These calculated values have been blurred a little, so none is exact

At the approximate HSE06 level, Nb replacing a Zr atom paired with a H atom at an interstitial site in monoclinic ZrO2 shows a 0/-1 thermodynamic level below the CBM of 1.03 eV.

According to approximate HSE06, the nearest-neighbour pair of substitutional Sr on the Hf site and C at a site normally held by O in HfZrO4 [Pc] (an ordered alloy) (remark: C_O–Sr_Hf(+4) may not be converged; the host may rearrange around C_O–Sr_Hf(+2)) has a +4/+2 thermodynamic level below the CBM of 2.68 eV.